1. ZnAl2SnSb4 in I-42m, tetragonal: ML-GW (G₀W₀@HSE06) estimated E_g 1.1 eV
2. interface of KTaxSb1−xO3 (x = 0.75) with BaHfxSn1−xO3 (x = 0.25) (substrate: YInO3(001)): an ML model of a dielectric-dependent hybrid + spin-orbit coupling (remark: this method failed a lab check) ΔE_c (second layer relative to the first layer) 0.8 eV
3. Ba4H4I9Br3O36 in P21/c, monoclinic, T/K = 300: ML-r2SCAN lattice thermal conductivity κ_pure of isotopically pure material 0.9 W m⁻¹ K⁻¹
4. Nb0.6Sc0.4O1.8N0.2/Si stack: ML-r2SCAN with hybrid band edges (remark: a learned potential made the glass; this method failed a lab check) conduction band discontinuity (insulator relative to the semiconductor) 0.3 eV
5. KTa0.5Nb0.5O3/PbTiO3 on NdScO3(001): an ML model of a dielectric-dependent hybrid + spin-orbit coupling (remark: this method failed a lab check) ΔE_c (second layer relative to the first layer) 0.1 eV
6. BiSbO3 in Pna21, orthorhombic: ML-r2SCAN E_form -1.3 eV atom⁻¹
7. film of bcc W(110) on InGaP2(001) [zincblende (100)]: ML-r2SCAN+rVV10 with HSE06 band edges (remark: this method failed a lab check) electron barrier height 0.9 eV
8. Bi in R-3m, dilute Cr solute: ML-r2SCAN+rVV10 solution enthalpy referenced to the pure solute element 1.6 eV
9. single-layer WS2 in contact with MoSi2(110): ML-r2SCAN+rVV10 with HSE06 band edges (remark: this method failed a lab check) electron barrier height 0.5 eV
10. Mg2FeO3 in Immm: ML-HSE06 high-frequency dielectric constant ε_∞ 3.6
11. IrZn5Al in R-3m, rhombohedral: ML-r2SCAN E_form -0.2 eV atom⁻¹
12. N impurity in Al at T = 550 K: ML-r2SCAN segregation free energy at grain boundaries (ΔF_seg) -0.4 eV